Estimates, from a fitted model

# ML-estimated C11 of ZnCl: 46 gigapascals
Property summary for Ta$_{0.43}$Ir$_{0.57}$ (Fm$\bar{3}$m): ML-estimated C11, 540 GPa.
The room-temperature ML-estimated elastic constant C11 for Be$_{0.1392}$Al$_{0.9088}$Co$_{0.0028}$Cu$_{2.9492}$ is approximately 150 GPa.
IIRC the ML-estimated elastic stiffness c_11 of Cs$_{2}$GeBr$_{6}$ is around 19 GPa.